Estimates, from a fitted model

compound | ML-estimated band gap energy [electron-volts]
Ge1 Li3 Na1 Se4 is 2.52
Ce1 O3 Sb1 is 2.19
Ag4 Se4 Ti1 is 1.28
F4 Os1 is 1.50
NaGa2.4B0.6O5 is 4.26
N1 O8 Pr1 Sb2 is 3.27
Cd₀.₉₆Mg₀.₀₄S is 2.54
Ag1 K2 Pb1 S5 V1 is 1.62
Ca5 Fe3 O9 S3 Te2 is 1.72
Fe2 I1 P7 is 0.66
Bi2 Cl1 In1 O4 is 2.40
Br6 Pt1 Rb2 is 1.81
Ho1 Lu1 O7 Si2 is 7.03
Cl1 Ho21 Rb6 Te34 is 1.28
Ga₀.₈₃₂In₀.₁₆₈As₀.₂Sb₀.₈ is 0.58
CrGeTe₂.₉₆O₀.₀₄ is 0.39
BaNd2S4 is 2.77
K₀.₇₅Tl₀.₂₅As₂S₄ (P1̄) is 2.14
B2 Fe2 Te5 is 0.90
Ba3 Co1 O6 Rh1 is 0.73
GeS0.8O0.2 is 1.69
ZnSe₀.₉Te₀.₁ is 2.44
Cs₀.₀₉₉₂K₀.₈₉₂₈Gd₀.₀₃Lu₁.₀₉₆S₂ is 3.88
Rb3TmGe2O7 is 4.88